Estimates for ideal, clean interfaces

Crystal & Theory & Ideal work of separation [J/m2] \\
\hline
Pnma GeS(001) on Fm-3m SrF2(110) & ML-r2SCAN+rVV10 & 0.24 \\
LaNi$_{2}$(100) (Fd$\bar{3}$m)/Ta$_{5}$B$_{6}$(010) (Cmmm) interface & ML-r2SCAN+rVV10 & 4.53 \\